Predictions of a model fitted to DFT for real and hypothetical materials (not first-principles results).

Compound	Symmetry	Functional	B0 [GPa]
Mg-Rh-Ag compound MgRhAg	Fdd2, #43	ML-r²SCAN	115